Surrogate-model predictions

- rhombohedral perovskite AlLaO3, C_Al-Ta_Al complex: ML-estimated HSE06 pair binding energy for C_Al^{-} + Ta_Al^{0} → (C_Al-Ta_Al)^{-} (positive = bound) 1.06 eV